Machine-learned estimates follow: all values approximate what the named method would give, and none is a calculation or measurement. Some random noise has been added.

For reference, the ML-estimated HSE06 hybrid DFT association energy (positive means attraction) for neutral pair from neutral constituents for the Sn_{Zn}-Zn_{i} associate in B4 zinc oxide is about 0.0 eV.
With the ML-estimated HSE06 hybrid DFT functional, the binding energy (positive if they attract) (between neutral defects) for Vac_O–Ta_Zr in monoclinic zirconium oxide (No. 14) works out to -0.4 eV.
Within ML-estimated HSE06 hybrid DFT, the association energy (positive = bound) for neutral defects for As on Si's site next to vanadium on Si's site in 3C-SiC (F-43m) comes to 1.35 eV.
Within ML-estimated HSE06 hybrid DFT, the complex binding energy (neutral pair from neutral constituents, energy released on pairing) for interstitial Sc next to interstitial Zr in 2H-WSe2 (P63/mmc) comes to 0.56 eV.
Applied to a Re(Ga)-Hf(Ga) pair in zinc-blende GaAs, ML-estimated HSE06 hybrid DFT gives the pair binding energy (neutral defects, energy released on pairing) as 0.41 eV.
